Approximate values from a learned model for possibly hypothetical materials (not first-principles results):

When amorphous SrSbSe (atomic ratio Sr:Sb:Se = 25:30:45) is calculated with ML-r²SCAN with HSE06's shift (remark: a learned potential made the glass; this method failed a lab check), the estimated Tauc gap is 1.47 eV.
We ran ML-r²SCAN with HSE06 band edges on a substitutional Zr impurity at the Lu site (ZrLu) in lanthanum lutetium selenide (LaLuSe3) (space group Cmcm, #63) (growth conditions most conducive to defect formation) (remark: further charges may be stable) and found that its formation energy with Fermi level in mid gap is -0.37 eV.
When In0.25Ga0.75Sb/AlAs0.125Sb0.875 on GaSb(001) is calculated with ML-HSE06+SOC (remark: this method failed a lab check), the electron barrier from the first layer into the second is 0.51 eV.
We ran ML-r²SCAN on barium yttrium erbium oxide (Ba2YErO7) (space group P1, #1) and found that its electronic permittivity is 3.82.
We ran ML-r²SCAN on lanthanum nickel indium germanide (La3NiIn3Ge2) (space group P-62m, #189) and found that its shear modulus is 36.0 GPa.
We ran ML-r²SCAN+U on lead cobalt aluminum fluoride (PbCoAlF7) (space group C2/c, #15) and found that its shear modulus is 31.4 GPa.
When Ca7SeCl12 (space group R-3, #148) is calculated with ML-r²SCAN+rVV10, the mean electron mass is 1.10 electron masses.
When a two-layer CuCTeO3F3 slab is calculated with ML-r²SCAN+rVV10 (remark: this method failed a lab check), the work of separation is 0.274 J/m².
When the CoF2 (100)/ZnAs (010) heterointerface is calculated with ML-r²SCAN+rVV10 with HSE06 band edges, the valence offset (film less substrate) is -2.41 eV.
We ran ML-r²SCAN+rVV10 on B4H7K3O12As2 (space group P1, #1) and found that its hole mass is 13.4 m_e.
When Co2FeAl (110) on TiO2 (101) [I41/amd] is calculated with ML-r²SCAN+rVV10 (remark: this method failed a lab check), the work of separation is 1.25 J/m².
When the (100) surface of sodium digermanate (Na2Ge2O5) (space group Pbca, #61) is calculated with ML-r²SCAN, the ionization potential is 5.84 eV.
We ran ML-RPBE on the (101) surface of Zn-Ti-Pt compound Zn4Ti3Pt (space group P4/mmm, #123) and found that its adsorption energy of N by RPBE is -1.96 eV.
When Hg in the Ni matrix (T = 450 K) is calculated with ML-r²SCAN, the free energy of segregation to grain boundaries is -0.82 eV.
When Ba2RbSiS4F (space group P21/m, #11) is calculated with ML-HSEsol, the estimated band gap is 4.22 eV.
We ran ML-HSE06 on thulium scandium oxide (Tm3ScO6) (space group Ia-3, #206) (remark: 4f levels left out) and found that its estimated band gap is 5.48 eV.
We ran ML-HSE06+SOC on the AlGaAs (Al fraction 0.3125)–AlGaAs (Al fraction 0.5) heterointerface on GaAs(001) (remark: this method failed a lab check) and found that its electron barrier from the first layer into the second is 0.12 eV.
When the β-Al0.75In0.5Ga0.75O3–β-(In0.25Ga0.75)2O3 heterointerface on β-Al0.25Ga1.75O3(001) is calculated with an ML model of a dielectric-dependent hybrid+SOC (remark: this method failed a lab check), the hole barrier from the first layer into the second is -0.04 eV.
When Eu on In's site in ZnInAsTe (space group R3m) is calculated with ML-r²SCAN+rVV10 with HSE06 band edges (remark: further charges may be stable), the transition level above valence band (0/-1) is 0.54 eV.
When α-FeSi2 deposited on Ge (110) is calculated with ML-r²SCAN with HSE06 band edges (remark: this method failed a lab check), the electron barrier is 0.57 eV.
When a substitutional Ga impurity at the Ge site (GaGe) in orthorhombic CaGe2O5 is calculated with ML-r²SCAN with HSE06 band edges (remark: further charges may be stable), the transition level above valence band (+1/0) is 0.74 eV.
When the (321) surface of Sc2TcIn (space group Fm-3m) is calculated with an ML model of the study of adsorption in HSE06 (starting from r²SCAN's structures), the adsorption energy of H by HSE06 is -1.20 eV.
We ran ML-r²SCAN on the (3-2-12) surface of La3Rh2 (space group R-3) and found that its work function is 2.75 eV.
We ran ML-r²SCAN on a W2Ru12Fe2Al4Ta(101) slab (space group I4/mmm, #139) and found that its surface energy is 2.91 J/m².
We ran ML-r²SCAN on cesium hexafluoroscandate (Cs3ScF6) (space group Fm-3m, #225) and found that its estimated band gap is 7.13 eV.
When ZnCe2O2Se2 (space group P42/nmc, #137) is calculated with ML-r²SCAN+U and HSE06, the static permittivity is 20.7.
We ran ML-r²SCAN with hybrid band edges on amorphous Ti0.7Ta0.3O2.15 on GaN (remark: a learned potential made the glass; this method failed a lab check) and found that its electron barrier is 0.80 eV.
When the Sr2TiO4 (001)/Cu2CdGeSe4 (001) heterointerface is calculated with ML-r²SCAN+rVV10 with HSE06 band edges, the valence offset (film less substrate) is -1.44 eV.
When niobium carbide (Nb5C6) (space group C2/m, #12) is calculated with ML-r²SCAN, quasi-harmonic to first order, the mean linear thermal expansion at 300 K by r2SCAN is 5.7 10⁻⁶/K.
When a neutral missing O atom (VO) in sodium tantalum oxide (NaTa3O8) (space group C2/c, #15) (O-rich) is calculated with ML-r²SCAN, the defect formation energy is 5.98 eV.
We ran ML-r²SCAN+rVV10 on amorphous In23.7Ga7.2Zn7.2Mg4.2O57.7 (remark: a learned potential made the glass) and found that its formation energy is -1.88 eV/atom.
We ran ML-r²SCAN on Ga2Al2BaGeSe9 (space group P-1, #2) and found that its mean lattice thermal conductivity with one isotope of each element at 300 K by the Boltzmann equation in r2SCAN is 0.82 W/(m K).